Machine-learning estimates, not calculations

1. tetragonal CdZnTe2(100) [zincblende (110)] on top of cubic Li2Te(110): estimated r2SCAN+rVV10 work of separation 0.8 J/m²
2. I41/amd Sn(100) on P63mc MoN(10-10): estimated r2SCAN+rVV10 work of separation 1.5 J/m²
3. hexagonal Ru(10-10) on top of rhombohedral RbLaSe2(10-14): estimated r2SCAN+rVV10 (remark: this method failed a lab check: work of separation) work of separation 1.9 J/m²
4. Cu3Au-type HfIr3(110) on top of body-centered cubic Li(100): estimated r2SCAN+rVV10 work of separation 3.3 J/m²